# Estimates from a network trained on simulations (not first-principles results)

Formula, Theory, Remark, Predicted Eg (Tauc) [eV]
"a-Ta2O5–Ga2O3–SiO2 (74.1 mol% Ta2O5, 11.1 mol% Ga2O3, 14.8 mol% SiO2)", ML-r2SCAN with HSE06's shift, a learned potential made the glass; this method failed a lab check, 4.76
"a-Nb2O5–Ta2O5 (62 mol% Nb2O5, 38 mol% Ta2O5)", ML-r2SCAN with HSE06's shift, a learned potential made the glass; this method failed a lab check, 4.23